Estimated by a model fitted to DFT

Task: estimate the surrogate HSE06 hybrid DFT result for the C–Cr complex (C_O–Cr_i) in theta-Al2O3.
Answer: binding energy (positive if they attract) (C_O(-1) + Cr_i(+1) → C_O–Cr_i(0)) 2.24 eV

Task: estimate the surrogate HSE06 hybrid DFT result for the Ge–Sr complex (Ge_Ga–Sr_Ga) in GaN.
Answer: binding energy (positive if they attract) (between neutral defects) 3.11 eV

Task: estimate the ML-HSE06 hybrid DFT result for the N–F complex (N_Si–F_i) in 4H-SiC.
Answer: binding energy (positive if they attract) (Fermi level at the valence band's top) 0.79 eV

Task: estimate the estimated HSE06 hybrid DFT result for the Na–O complex (Na_i–O_i) in monoclinic HfO2 (P2_1/c).
Answer: binding energy (positive if they attract) (between neutral defects) 3.27 eV

Q: What does ML-HSE06 hybrid DFT give for the Re–Fe complex (Re_Ga–Fe_i) in GaAs?
A: The binding energy (positive if they attract) (Re_Ga(+1) + Fe_i(+1) → Re_Ga–Fe_i(+2)) is 0.08 eV.

Q: What does estimated HSE06 hybrid DFT give for the Al–vacancy complex (Al_Si–V_Si) in Si?
A: The binding energy (positive if they attract) (Al_Si(-1) + v_Si(+1) → Al_Si–v_Si(0)) is 1.61 eV.

Task: estimate the ML-predicted HSE06 hybrid DFT result for the P–S complex (P_Si–S_O) in α-quartz SiO2.
Answer: binding energy (positive if they attract) (P_Si(+1) + S_O(0) → P_Si–S_O(+1)) 0.24 eV

Task: estimate the ML-HSE06 hybrid DFT result for the S–Te complex (S_Ge–Te_Ge) in Ge.
Answer: binding energy (positive if they attract) (Fermi level at the conduction band's bottom) 1.67 eV